ML estimates for possibly hypothetical materials (not calculations).

CaPbS2 (Cmmm, no. 65), calcium antisite on the sulfur site, under the most favorable growth conditions for the defect by ML-r2SCAN+rVV10 with HSE06 band edges (remark: further charges may be stable) => midgap formation energy 3.4 eV
Hf2Al6Si4Ge2PbO24 (P-1, no. 2) by ML-r2SCAN => B_0 106 GPa